Values estimated by a neural network (not first-principles results):

Crystal, Space group, Theory, Remark, Result
Hf₂(CO₂)F₆, P3m1, ML-r2SCANh, -, static ε_r 7.1
amorphous Ti58Al29Fe13 oxide, -, ML-r2SCAN+rVV10, a learned potential made the glass, E_form -3.14 eV/atom
NiAl(110) contact to single-layer α-In₂Se₃ (octahedral In down), -, ML-r2SCAN+rVV10 with HSE06 band edges, this method failed a lab check, barrier height Φ_Bn -0.15 eV
Mg0.625Hg0.375Te/Zn0.75Cd0.25Te on ZnTe(001), -, ML-HSE06 with spin–orbit coupling, this method failed a lab check, CBM of Zn₀.₇₅Cd₀.₂₅Te relative to Mg₀.₆₂₅Hg₀.₃₇₅Te 0.44 eV
CdZnAl2GeTe3, Pc, "ML-HSE06 with spin-orbit coupling where it matters, averaged at 300 K, over all directions", -, direction-averaged hole mass from HSE06 0.44 m_0
Ca₃Y₃Ni₁₆Sn₂, P2₁/m, ML-r2SCAN, -, unscreened plasma frequency 2.23 eV
Ag/GaN(0001̄) Schottky junction, -, ML-r2SCAN with HSE06 band edges, this method failed a lab check, barrier height Φ_Bn 2.51 eV
SrMgAl4Zn3Cu13, R-3m, ML-r2SCAN, -, enthalpy of formation -0.16 eV/atom